Estimates, from a fitted model

Columns: ML-estimated characteristic Debye temperature [K]; ML-estimated Vickers hardness H_V [HV]
LaAl$_{19.6}$V$_{2}$Ga$_{0.4}$: 460, 475
BiBr$_{0.98}$I$_{0.02}$O: 160, 127
Ga$_{8}$RhS$_{8}$: 310, 398
Ti3Al0.3Ge0.7 (P63/mmc): 430, 863
Ba$_{0.42}$Ni$_{4}$Sb$_{6.3}$Sn$_{5.7}$: 270, 532
Os$_{0.56}$Ru$_{0.44}$: 500, 548
Mn2.4472Fe0.2128Rh5B2: 360, 655
CdGa: 180, 81
Mo5Ge0.6Sn2.4: 370, 689
ScNi$_{2}$Ge: 390, 573
Sr3O2: 260, 273
Mn$_{2}$Hg$_{2}$H$_{2}$O$_{9}$: 220, 270
Li0.88Bi3N3.64O0.36: 220, 347
Sm$_{2}$Ti$_{2}$S$_{7}$: 330, 329
Ca$_{0.89}$Ir$_{3.75}$Mn$_{0.25}$P$_{12}$: 430, 1106
Lu0.04Ho0.96B2Si2: 510, 873
Hf4Te16Mo3: 160, 181
Ca3Eu2Si3S12: 290, 295
Ba4TeAs2 (R-3m): 170, 172
LaCuGe$_{3}$: 300, 367
HoAl$_{13}$: 430, 317
Ca$_{3}$Mg$_{17}$CdSb$_{14}$: 250, 129
Li$_{2}$Pd$_{3}$Si: 270, 499
Hf$_{0.9}$Zr$_{0.1}$As$_{1.58}$O$_{0.39}$: 320, 615